crystal	symmetry	system	functional	remark	result
Sr₄HfTi₃Ge₄O₂₀	P1̄	-	ML-PBE0	without LO-TO splitting	maximum zone-center phonon frequency (no LO-TO splitting) 887 cm^-1
EuNiSi₂	R3̄m	-	ML-r²SCAN	-	K0 100 GPa
rutile-type MgF₂(100) with a Ba(110) overlayer	-	-	ML-r2SCAN+rVV10	this method failed a lab check	interfacial cleavage energy 0.50 J/m²
K2Sr3Br8	C2/m	-	ML-HSE	-	optical permittivity ε_opt 2.52
Mg₃Ta₂V₂Ga₂O₁₆	R3c	-	ML-r²SCAN	-	formation energy -2.71 eV atom⁻¹
amorphous silicon-selenium (31 at.% Si and 69 at.% Se)	-	-	ML-r2SCAN+rVV10	a learned potential made the glass	mass density 3.28 g/cm^3
Sr3ZnTa2O9	C2/c	-	ML-r²SCAN	-	mh* 1.62 m_e
Cu₁₆SiB₁₆S₃₁	P2	-	ML-r²SCAN	-	conduction-band effective mass 0.80 m_e
AgCd₂InSe₄	I4̄2m	substitutional Au impurity at the In site (Au_In)	ML-r2SCAN+rVV10 with HSE06 band edges	further charges may be stable	ε(0/+) − Ev 0.19 eV
Ti₂NiN	Cmcm	-	ML-HSE	-	estimated bandgap energy 0.00 eV
cubic Na₂Te(111) covered by orthorhombic Pt₂Ge₃(100)	-	-	ML-r2SCAN+rVV10 with HSE06 band edges	this method failed a lab check	electron barrier height 0.94 eV
Y₃TeI₇	P3m1	-	ML-DD-r2SCANH with spin-orbit coupling	-	estimated bandgap energy 3.54 eV